Machine-learning estimates, not calculations

At the ML-r2SCAN+rVV10 level, hexagonal Ni3N(11-21) on top of orthorhombic SrCaGe(001) (remark: this method failed a lab check: work of separation) shows a work of separation (WoS) of 2.12 J/m^2.
At the ML-r2SCAN+rVV10 level, orthorhombic RuB2(001) on top of tetragonal TaAs(103) shows a work of separation (WoS) of 2.73 J/m^2.